Values estimated by a neural network for real and hypothetical materials

We ran ML-r2SCAN+rVV10 on (Se4H8N10)Cl2·2H2O (P-1) and found that its me* is 2.25 mₑ. When Cs₂KU₂O₇ (#63) is calculated with ML-r2SCAN+U, the me* is 11.0 mₑ. When Sn₄F₉ (#139) is calculated with ML-r2SCAN, the me* is 1.26 mₑ. We ran ML-r2SCAN on BiSb₃OsPdO₁₃ (#12) and found that its me* is 2.42 mₑ. We ran ML-r2SCAN on BaWON₂ (#1) and found that its me* is 0.74 mₑ. When MgNb2Rh3Bi3 (Cc) is calculated with ML-r2SCAN, the me* is 0.71 mₑ. When Sc2S2BrCl (P-1) is calculated with ML-r2SCAN+rVV10, the me* is 1.60 mₑ. When Ge₃H₅N₅O (#14) is calculated with ML-r2SCAN+rVV10, the me* is 0.43 mₑ. We ran ML-r2SCAN on Sc₆NpO₁₂ (#148) and found that its me* is 21.7 mₑ. When NaH₃Sb₂O₇ (#12) is calculated with ML-r2SCAN, the me* is 0.44 mₑ. When CaLaMgSbO₆ (#10) is calculated with ML-r2SCAN, the me* is 0.56 mₑ. When Zn₂Pt₃O₈ (#12) is calculated with ML-r2SCAN, the me* is 1.11 mₑ. When Ta₄Tl₂Si₂O₁₅ (#2) is calculated with ML-r2SCAN, the me* is 2.68 mₑ. When CsTa(PO₄)₂ (#12) is calculated with ML-r2SCAN, the me* is 1.49 mₑ. We ran ML-r2SCAN+rVV10 on Cs₃SmP₂S₈ (#14) and found that its me* is 1.24 mₑ. When Au₂GeMoO₆ (#129) is calculated with ML-r2SCAN, the me* is 1.04 mₑ.